These calculated values have been blurred a little, so none is exact.

As for a ZrVSi contact on 4H-SiC (000-1) (remark: this method failed its lab check), the barrier height ΦBp with approximate r2SCAN with HSE06 band edges comes out at about 1.02 eV.
Using approximate r2SCAN with hybrid band edges, we find that the valence band offset (barrier for holes) for amorphous Sm2O3 on InGaAs2 (remark: a learned potential made the glass; this method failed its lab check; 4f levels left out) is about 2.38 eV.
Based on approximate r2SCAN with HSE06 band edges, the barrier height ΦBp for a Co contact on Ga2AsP (001) (remark: this method failed a lab check: a barrier's change between two contacts on one III–V crystal; this method failed a lab check: a barrier's change between two nitrides or other such compounds on Si or Ge) is estimated at about 0.20 eV.
The barrier height ΦBp that approximate r2SCAN with HSE06 band edges assigns to a VH2 contact on 6H-SiC (000-1) (remark: this method failed its lab check) is 1.97 eV.
Here the valence band offset (barrier for holes) for Ba2Ga2O5/GaN (remark: a learned potential made the glass) is given by approximate r2SCAN with hybrid band edges as about 0.66 eV.
The short answer is that the approximate r2SCAN with HSE06 band edges barrier height ΦBp for a ScB2 contact on ZnO (0001) (remark: this method failed its lab check) is about 2.89 eV.
Property: barrier height ΦBp; system: a C49-TiSi2 contact on Si (111), with segregated S (remark: this method failed its lab check); approximate r2SCAN with HSE06 band edges value: 0.80 eV.
